Surrogate-model predictions

{"compound": "monoclinic ZrO2", "system": "iron replacing zirconium adjacent to lanthanum replacing zirconium", "method": "estimated HSE06", "pair binding energy (neutral pair from neutral constituents, positive if bound) [eV]": 0.93}
{"compound": "zinc-blende InP", "system": "chlorine replacing phosphorus adjacent to silicon replacing indium", "method": "estimated HSE06", "pair binding energy (Cl_P (q = +2) + Si_In (q = +1) → (Cl_P-Si_In) (q = +3), positive if bound) [eV]": -0.76}
{"compound": "alpha-Al2O3", "space_group": "No. 167", "system": "lanthanum replacing aluminum adjacent to tungsten replacing aluminum", "method": "surrogate HSE06", "pair binding energy (La_Al (q = 0) + W_Al (q = +3) → (La_Al-W_Al) (q = +3), positive if bound) [eV]": 0.37}
{"compound": "MgO", "space_group": "No. 225", "system": "carbon replacing magnesium adjacent to calcium replacing magnesium", "method": "ML-estimated HSE06", "pair binding energy (neutral pair from neutral constituents, positive if bound) [eV]": 0.51}
{"compound": "2H-MoS2", "space_group": "No. 194", "system": "beryllium replacing molybdenum adjacent to nitrogen replacing sulfur", "method": "ML-estimated HSE06", "pair binding energy (Be_Mo (q = -1) + N_S (q = 0) → (Be_Mo-N_S) (q = -1), positive if bound) [eV]": 0.47}
{"compound": "Si-I", "system": "nickel at an interstitial site adjacent to a silicon self-interstitial", "method": "ML-predicted HSE06", "pair binding energy (Ni_i (q = 0) + Si_i (q = +2) → (Ni_i-Si_i) (q = +2), positive if bound) [eV]": 0.45}
{"compound": "tetragonal GeO2", "system": "missing germanium atom adjacent to cobalt at an interstitial site", "method": "ML-estimated HSE06", "pair binding energy (V_Ge (q = -1) + Co_i (q = +2) → (V_Ge-Co_i) (q = +1), positive if bound) [eV]": 4.21}
{"compound": "tetragonal SrTiO3", "space_group": "I4/mcm", "system": "Fe on Sr's site next to Li on Ti's site", "method": "ML-estimated HSE06", "pair binding energy (Fe_Sr (q = +1) + Li_Ti (q = -3) → (Fe_Sr-Li_Ti) (q = -2), positive if bound) [eV]": 0.3}
{"compound": "4H-SiC", "system": "beryllium replacing carbon adjacent to indium replacing silicon", "method": "surrogate HSE06", "pair binding energy (Be_C (q = +1) + In_Si (q = 0) → (Be_C-In_Si) (q = +1), positive if bound) [eV]": 1.78}
{"compound": "wurtzite ZnO", "space_group": "P63mc", "system": "As on Zn's site next to interstitial F", "method": "ML-HSE06", "pair binding energy (Fermi energy at mid-gap, positive if bound) [eV]": 1.61}
{"compound": "ZrSiO4", "space_group": "No. 141", "system": "titanium replacing silicon adjacent to zinc replacing zirconium", "method": "surrogate HSE06", "pair binding energy (Ti_Si (q = 0) + Zn_Zr (q = 0) → (Ti_Si-Zn_Zr) (q = 0), positive if bound) [eV]": 0.52}
{"compound": "ZrHfO4", "space_group": "No. 7", "system": "iron replacing zirconium adjacent to magnesium replacing zirconium, an ordered alloy", "method": "surrogate HSE06", "pair binding energy (Fe_Zr (q = 0) + Mg_Zr (q = -2) → (Fe_Zr-Mg_Zr) (q = -2), positive if bound) [eV]": 0.29}
{"compound": "BN", "space_group": "No. 216", "system": "sodium replacing boron adjacent to rhenium replacing boron", "method": "surrogate HSE06", "pair binding energy (Fermi energy at the conduction band edge, positive if bound) [eV]": -0.07}
{"compound": "monoclinic HfO2", "space_group": "No. 14", "system": "bromine replacing oxygen adjacent to an oxygen self-interstitial", "method": "ML-HSE06", "pair binding energy (Br_O (q = +1) + O_i (q = +2) → (Br_O-O_i) (q = +3), positive if bound) [eV]": 0.73}
{"compound": "wurtzite GaN", "space_group": "P63mc", "system": "interstitial Ga next to interstitial H", "method": "ML-estimated HSE06", "pair binding energy (Fermi energy at mid-gap, positive if bound) [eV]": 0.41}
{"compound": "rutile SnO2", "system": "tantalum replacing tin adjacent to beryllium at an interstitial site", "method": "ML-predicted HSE06", "pair binding energy (Fermi energy at the valence band edge, positive if bound) [eV]": -0.67}
{"compound": "α-quartz SiO2", "space_group": "P3221", "system": "As on Si's site next to interstitial Na", "method": "ML-estimated HSE06", "pair binding energy (neutral pair from neutral constituents, positive if bound) [eV]": 4.71}
{"compound": "2H-WSe2", "space_group": "No. 194", "system": "gallium replacing tungsten adjacent to silicon replacing tungsten", "method": "surrogate HSE06", "pair binding energy (Fermi energy at mid-gap, positive if bound) [eV]": -0.09}
{"compound": "C", "space_group": "Fd-3m", "system": "S on C's site next to interstitial Li", "method": "surrogate HSE06", "pair binding energy (Fermi energy at the conduction band edge, positive if bound) [eV]": 3.06}
{"compound": "rhombohedral LaAlO3", "space_group": "R-3c", "system": "Ga on La's site next to Y on Al's site", "method": "surrogate HSE06", "pair binding energy (Ga_La (q = -2) + Y_Al (q = 0) → (Ga_La-Y_Al) (q = -2), positive if bound) [eV]": 0.43}
{"compound": "HfSiO4", "space_group": "No. 141", "system": "chlorine replacing oxygen adjacent to sulfur replacing oxygen", "method": "estimated HSE06", "pair binding energy (Cl_O (q = +1) + S_O (q = +2) → (Cl_O-S_O) (q = +3), positive if bound) [eV]": -0.05}
{"compound": "wurtzite AlN", "system": "iron replacing aluminum adjacent to sodium at an interstitial site", "method": "ML-estimated HSE06", "pair binding energy (neutral pair from neutral constituents, positive if bound) [eV]": 3.23}
{"compound": "zinc-blende GaAs", "system": "barium replacing gallium adjacent to copper replacing gallium", "method": "estimated HSE06", "pair binding energy (Ba_Ga (q = +1) + Cu_Ga (q = 0) → (Ba_Ga-Cu_Ga) (q = +1), positive if bound) [eV]": 0.64}
{"compound": "zinc-blende GaP", "space_group": "F-43m", "system": "Al on Ga's site next to interstitial O", "method": "surrogate HSE06", "pair binding energy (Al_Ga (q = 0) + O_i (q = 0) → (Al_Ga-O_i) (q = 0), positive if bound) [eV]": 0.31}